C18H18ClNOU (space group P-1, no. 2) by ML-r2SCAN+rVV10 → energy of formation including the spin-orbit interaction -0.2 eV atom⁻¹
AlSiZr4 (space group P4/mcc, no. 124) by ML-DFT-r2SCAN → energy of formation including the spin-orbit interaction -0.6 eV atom⁻¹